Machine-learning estimates, not calculations

4H-SiC, nearest-neighbour pair of one Pd atom in place of a host Si atom and the Si vacancy by ML-estimated HSE06 (remark: shallow levels aren't counted) -> (+1/0) level measured from the valence band maximum 0.34 eV
monoclinic HfO2 (P21/c), Cu_Hf-Fe_i pair by ML-estimated HSE06 (remark: shallow levels aren't counted) -> transition level for 0/-1 relative to the VBM 2.84 eV